Estimates for ideal, clean interfaces

At the ML-predicted r2SCAN+rVV10 level, Hf (0001) in contact with AlN (101̄0) (remark: this method failed its lab check) shows a work of interfacial separation per unit area of 2.84 J/m^2.
At the ML-predicted r2SCAN+rVV10 level, rhombohedral Cs₂O (101̄4)/hexagonal SrP (101̄0) shows an interface separation energy of 1.18 J/m^2.
At the ML-predicted r2SCAN+rVV10 level, hexagonal Tm (101̄1)/bct In (110) shows an interface separation energy of 2.39 J/m^2.
According to ML-predicted r2SCAN+rVV10, Ni (111) in contact with Pb-terminated PbTiO₃ (100) (remark: this method failed a lab check: a work of adhesion's change between two substrates) has a work of interfacial separation per unit area of 1.13 J/m^2.
According to ML-predicted r2SCAN+rVV10, orthorhombic Nb₂C (100)/orthorhombic MgSiN₂ (010) (remark: this method failed a lab check: work of separation) has an interface separation energy of 2.41 J/m^2.
At the ML-predicted r2SCAN+rVV10 level, Os (0001) in contact with B-terminated ReB₂ (0001) (remark: this method has passed no lab check, and failed one on pairs that react) shows a work of interfacial separation per unit area of 4.64 J/m^2.
At the ML-predicted r2SCAN+rVV10 level, orthorhombic GdScO₃ (100)/monoclinic Cu₂GeSe₃ (010) shows an interface separation energy of 1.11 J/m^2.
At the ML-predicted r2SCAN+rVV10 level, body-centered cubic Ta (110)/stannite-type Cu₂CdSnTe₄ (101) (remark: this method failed a lab check: work of separation) shows an interface separation energy of 2.58 J/m^2.
According to ML-predicted r2SCAN+rVV10, cubic Nb₃Sn (100)/rhombohedral KLaO₂ (101̄4) (remark: this method failed a lab check: work of separation) has an interface separation energy of 1.43 J/m^2.
At the ML-predicted r2SCAN+rVV10 level, P42/n Zr3Si(100) on R3m MoS2(0001) (remark: this method failed a lab check: work of separation) shows an interface separation energy of 1.69 J/m^2.
According to ML-predicted r2SCAN+rVV10, tetragonal Zr₃Te (100)/cubic HfRu (100) has an interface separation energy of 4.37 J/m^2.
According to ML-predicted r2SCAN+rVV10, cubic RuAl (110)/CaCu5-type YCo₅ (112̄1) has an interface separation energy of 3.89 J/m^2.
According to ML-predicted r2SCAN+rVV10, I4/mcm Ta2Si(101) on Pnma SnSe(100) (remark: this method failed a lab check: work of separation) has an interface separation energy of 1.8 J/m^2.
At the ML-predicted r2SCAN+rVV10 level, face-centered cubic Al (111)/tetragonal LaCuOSe (101) (remark: this method failed a lab check: work of separation) shows an interface separation energy of 1.14 J/m^2.
According to ML-predicted r2SCAN+rVV10, cubic PbSe (100)/cubic CdSe (100) has an interface separation energy of 0.62 J/m^2.
At the ML-predicted r2SCAN+rVV10 level, cubic Ir (100)/tetragonal BaSrTi₂O₆ (110) [perovskite (100)] (remark: this method failed a lab check: work of separation) shows an interface separation energy of 3.04 J/m^2.
At the ML-predicted r2SCAN+rVV10 level, tetragonal NbP (001)/cubic Si (100) (remark: this method failed a lab check: work of separation) shows an interface separation energy of 3.01 J/m^2.
At the ML-predicted r2SCAN+rVV10 level, orthorhombic NbB (111)/orthorhombic CaSO₄ (001) (remark: this method failed a lab check: work of separation) shows an interface separation energy of 0.82 J/m^2.
At the ML-predicted r2SCAN+rVV10 level, Cu (001) in contact with ZnWO₄ (010) (remark: this method failed a lab check: a work of adhesion's change between two substrates) shows a work of interfacial separation per unit area of 0.92 J/m^2.
At the ML-predicted r2SCAN+rVV10 level, cubic PrB₆ (111)/chalcopyrite MgGeP₂ (100) (remark: this method failed a lab check: work of separation) shows an interface separation energy of 1.12 J/m^2.
According to ML-predicted r2SCAN+rVV10, Mg (0001) in contact with Al-terminated V₂AlC (0001) (remark: this method has passed no lab check, and failed one on pairs that react) has a work of interfacial separation per unit area of 1.68 J/m^2.
According to ML-predicted r2SCAN+rVV10, hexagonal Mg (0001)/orthorhombic SiS₂ (100) (remark: this method failed a lab check: work of separation) has an interface separation energy of 0.17 J/m^2.
According to ML-predicted r2SCAN+rVV10, chalcopyrite-type CuPN₂ (100)/trigonal CaCd₂P₂ (0001) has an interface separation energy of 1.51 J/m^2.
At the ML-predicted r2SCAN+rVV10 level, P-6m2 NbN(10-12) on Pa-3 ZnSe2(100) (remark: this method failed a lab check: work of separation) shows an interface separation energy of 3.29 J/m^2.